# Learned estimates of DFT results for materials that may not exist

When hexagonal Cu1 Li3 Y2 in P63/mmc is calculated with ML-DFT-r2SCAN, the absorption of a small sphere in water (700 to 1350 nm) is 5.3 μm²/μm³.